Estimated by a model fitted to DFT

Fm-3m InTe(110)/P63/mmc Re(10-11) interface; ML-predicted r2SCAN+rVV10; W_sep: 2.48 J/m2
P63/mmc Tc(10-10) on P42/mnm MoO2(101); ML-predicted r2SCAN+rVV10; W_sep: 2.9 J/m2
Pm-3n W(111)/P63/mmc Co(10-10) interface; ML-predicted r2SCAN+rVV10; W_sep: 5.06 J/m2
Pm-3m TiRu(111)/Pm-3m HoMg(100) interface; ML-predicted r2SCAN+rVV10; W_sep: 3.75 J/m2
P6/mmm VB2(10-11)/P63/mmc Be(10-10) interface; ML-predicted r2SCAN+rVV10; W_sep: 3.1 J/m2
Pnma SrRuO3(010)/P63/mcm Zr5Ge3(10-10) interface; ML-predicted r2SCAN+rVV10; W_sep: 4.83 J/m2
P63/mmc BaAgSb(0001)/P63/mmc BN(0001) interface; ML-predicted r2SCAN+rVV10; W_sep: 0.27 J/m2
P63/mmc Ti(10-10)/Fd-3m LuIr2(111) interface; ML-predicted r2SCAN+rVV10; W_sep: 5.68 J/m2
P4/mbm V3B2(100)/Pm-3m RbGeI3(110) interface; ML-predicted r2SCAN+rVV10 (remark: this method failed a lab check: work of separation); W_sep: 1.88 J/m2
P42/nmc Nb4O5(201)/P63/mmc Tl(10-10) interface; ML-predicted r2SCAN+rVV10; W_sep: 0.95 J/m2
P-3m1 Sb2Te(0001)/R-3m RbLuSe2(0001) interface; ML-predicted r2SCAN+rVV10 (remark: this method failed a lab check: work of separation); W_sep: 0.3 J/m2
ZrO2-terminated cubic perovskite-structured BaZrO3(001)/Cd(0001) interface; ML-predicted r2SCAN+rVV10 (remark: this method failed a lab check: a work of adhesion's change between two substrates); W_sep: 0.66 J/m2
P63/mmc Mg(0001)/Pbam Bi2Al4O9(100) interface; ML-predicted r2SCAN+rVV10 (remark: this method failed a lab check: work of separation); W_sep: 0.48 J/m2
N-terminated TaN(11−21) (ε-TaN type)/Pt(001) interface; ML-predicted r2SCAN+rVV10 (remark: this method has passed no lab check, and failed one on pairs that react); W_sep: 3.55 J/m2
Im-3m Nb(110)/P63/mmc Pt2Si3(0001) interface; ML-predicted r2SCAN+rVV10; W_sep: 3.76 J/m2
F-43m ZnSe(111)A on P-3m1 La2O3(01-11); ML-predicted r2SCAN+rVV10; W_sep: 0.59 J/m2
Cmcm Gd3NbO7(010)/I-42m Cu2ZnGeS4(001) interface; ML-predicted r2SCAN+rVV10; W_sep: 0.73 J/m2
P63/mmc Mg(0001)/P-3m1 ZrS2(0001) interface; ML-predicted r2SCAN+rVV10 (remark: this method failed a lab check: work of separation); W_sep: 0.77 J/m2
Pbcn Mo2C(010)/Pm-3m VRh3(111) interface; ML-predicted r2SCAN+rVV10; W_sep: 4.92 J/m2
R-3m Bi(01-12) on Pm-3m Ca3PN(110); ML-predicted r2SCAN+rVV10 (remark: this method failed a lab check: work of separation); W_sep: 0.7 J/m2
Fm-3m Co2FeAl(100)/I4/mmm Sr2TiO4(001) interface; ML-predicted r2SCAN+rVV10 (remark: this method failed a lab check: work of separation); W_sep: 0.81 J/m2
Au(001) on B-ended ReB2(0001) (rhenium diboride structure); ML-predicted r2SCAN+rVV10 (remark: this method has passed no lab check, and failed one on pairs that react); W_sep: 1.78 J/m2
Fm-3m KI(100)/Fm-3m PbSe(100) interface; ML-predicted r2SCAN+rVV10; W_sep: 0.24 J/m2
P63/mmc Ti2GaN(0001)/R-3m Ti5Al2C3(0001) interface; ML-predicted r2SCAN+rVV10; W_sep: 4.88 J/m2
P63/mmc Ti2AlC(0001)/C2/c CaAl4O7(100) interface; ML-predicted r2SCAN+rVV10 (remark: this method failed a lab check: work of separation); W_sep: 2.3 J/m2
Cmcm NiB(111)/P63/mmc NiSb(10-11) interface; ML-predicted r2SCAN+rVV10; W_sep: 2.68 J/m2
P63/mcm Ta5N6(0001)/P6222 TaGe2(0001) interface; ML-predicted r2SCAN+rVV10; W_sep: 3.11 J/m2
P-3m1 Ge2Sb2Te5(0001) on P42/mnm RuIn3(001); ML-predicted r2SCAN+rVV10; W_sep: 0.84 J/m2
K(110) on Si-ended Mo5Si3(110) (W5Si3 structure); ML-predicted r2SCAN+rVV10 (remark: this method has passed no lab check, and failed one on pairs that react); W_sep: 1.09 J/m2
Fm-3m Co2MnSi(110) on Fd-3m Ge(110); ML-predicted r2SCAN+rVV10 (remark: this method failed a lab check: work of separation); W_sep: 3.02 J/m2
Cmcm SrSn(001)/F-43m GaSb(100) interface; ML-predicted r2SCAN+rVV10 (remark: this method failed a lab check: work of separation); W_sep: 1.09 J/m2
Im-3m Ta(110)/Cmcm HfGe2(010) interface; ML-predicted r2SCAN+rVV10; W_sep: 4.52 J/m2